# Surrogate-model predictions for possibly hypothetical materials

Hf2Sc2MnF14 (Immm) by ML-r2SCAN+U (remark: without LO-TO splitting) → top zone-centre optical mode 653 cm-1
amorphous S64Te24Ge12 by ML-r2SCAN+rVV10 (remark: a learned potential made the glass) → energy of formation ΔEf -0.01 eV/atom